Estimates for ideal, clean interfaces

Calculations on an orthorhombic YGe3 (001)/hexagonal Zr3Al3C5 (0001) junction with estimated r2SCAN+rVV10 yield a work of separation of 2.15 J/m². Calculations on Fd-3m ZrW2(100) on I4/mmm TiH2(101) with estimated r2SCAN+rVV10 yield a work of separation of 3.23 J/m². Calculations on a rhombohedral NiS (11-20)/trigonal MgCl2 (0001) junction with estimated r2SCAN+rVV10 (remark: this method failed a lab check: work of separation) yield a work of separation of 0.21 J/m². Calculations on a D03 Fe3Al (100)/NaCl-type ThGe (100) junction with estimated r2SCAN+rVV10 yield a work of separation of 2.81 J/m². Calculations on the Zn (0001)/HfO2 (111) (baddeleyite structure) interface with estimated r2SCAN+rVV10 (remark: this method failed a lab check: a work of adhesion's change between two substrates) yield a work of separation of 0.55 J/m². With estimated r2SCAN+rVV10, we obtain for I4/mmm Pt2Si(112) on Fm-3m Au(100) a work of separation of 2.61 J/m². Calculations on Pm-3m ScPt3(110) on P63/mmc K3Bi(10-10) with estimated r2SCAN+rVV10 (remark: this method failed a lab check: work of separation) yield a work of separation of 1.48 J/m². Calculations on Fm-3m ZrC(100) on Pm-3m Fe4N(100) with estimated r2SCAN+rVV10 yield a work of separation of 3.8 J/m². With estimated r2SCAN+rVV10, we obtain for an orthorhombic Ag2BaSnSe4 (010)/orthorhombic BaZnF4 (110) junction a work of separation of 0.46 J/m². Calculations on a monoclinic Nb2Se (001)/cubic V3Ge (110) junction with estimated r2SCAN+rVV10 yield a work of separation of 2.89 J/m². With estimated r2SCAN+rVV10, we obtain for a fcc Rh (100)/TaN (10-10) [P-62m] junction a work of separation of 4.68 J/m². With estimated r2SCAN+rVV10, we obtain for an orthorhombic MoP2 (010)/cubic BeSe (110) junction (remark: this method failed a lab check: work of separation) a work of separation of 0.34 J/m².